# Neural-network predictions for materials that may not exist (not calculations)

At the ML-HSE06 on a learned potential's paths level, barium diffusion via vacancies in monoclinic BaYO(BO3) [C2/m] (ion charge: 1, path: the easiest) shows a migration energy ΔE$_m$ of 1.3 eV.
According to ML-r2SCAN with HSE06 band edges, a Zr$_3$Au contact to AlAs(110) (remark: this method failed a lab check) has a Schottky barrier height for electrons of 0.6 eV.
At the ML-r2SCAN level, Ni$_{0.53}$Co$_{0.22}$Sr$_{0.09}$B$_{0.16}$ metallic glass (remark: a learned potential made the glass; the modulus is about 15% above a fully relaxed glass's) shows a modulus of elasticity of 98 GPa.
At the ML-r2SCAN level, the amorphous HfO$_2$/largely disordered CdPt interface (remark: a learned potential made the glass; this method failed a lab check) shows an eWF of 4.5 eV.